ML estimates for materials that may not exist (not first-principles results).

According to ML-r2SCAN meta-GGA, TiRh5 (Cmmm, no. 65) has a bulk resistivity at room temperature of 19 μΩ-cm.
At the ML-r2SCAN meta-GGA level, amorphous SiO2/HfO2 with a mixed-oxide dipole layer (50% Ac, 50% Yb) (remark: a learned potential made the glass; this method failed a lab check; the HfO2 is largely crystalline) shows a ΔVth of -0.47 V.